The (11-20) surface of Li2Rh3Al5 (R3m) was studied in ML-r2SCAN, where its work function Φ equals 4.24 eV.

Within ML-r2SCAN, Sc7Rh2Bi2(0001) (P63/mcm, No. 193) is found to have a work function Φ of 3.21 eV.

cubic Au (111) on orthorhombic Ca2SnO4 (010) was studied in ML-r2SCAN+rVV10 with HSE06 band edges (remark: this method failed a lab check), where its Schottky barrier Φn equals 1.80 eV.

Sr2CoCu2AgTe3 (P-1) was studied in an ML model of an optimally tuned hybrid with spin-orbit coupling, where its estimated electronic band gap equals 1.10 eV.

Pm-3m CoAl(110) on C2/m Ga4GeO8(001) was studied in ML-r2SCAN+rVV10 (remark: this method failed a lab check), where its work of separation W_sep equals 1.89 J m⁻².

Within ML-r2SCAN, an isolated Sc solute atom in Mn (Im-3m, No. 229) is found to have an impurity solution energy relative to its pure element of 0.13 eV.

Within ML-r2SCAN+D3, a-Te-Si-Se (44 at.% Si and 4 at.% Se, balance Te) (remark: a learned potential made the glass) is found to have a formation energy of -0.01 eV atom⁻¹.

A barium-on-copper antisite defect (Ba_Cu) in BaCuSeF (P4/nmm, No. 129) (under the most favorable growth conditions for the defect) was studied in ML-r2SCAN with HSE06 band edges (remark: further charges may be stable), where its E_form (EF at midgap) equals 4.70 eV.

Within ML-r2SCAN, amorphous Zr61La22Hf17 oxide (remark: a learned potential made the glass) is found to have a static dielectric constant of 23.6.

Cr (110) on top of Pb-terminated PbTiO3 (100) was studied in ML-r2SCAN+rVV10 with HSE06 band edges, where its Schottky barrier Φn equals 0.63 eV.

Within ML-HSE06 with spin-orbit coupling where it matters, averaged at 300 K, over all directions, As2P2S7 (P21/c, No. 14) is found to have an average effective mass of holes with the HSE06 hybrid functional of 2.03 m₀.

Within ML-r2SCAN+rVV10 with HSE06 band edges, a mercury-on-calcium antisite defect (Hg_Ca) in HgCa3Se4 (P-4m2, No. 115) (under the most favorable growth conditions for the defect) (remark: further charges may be stable) is found to have an E_form (EF at midgap) of 0.03 eV.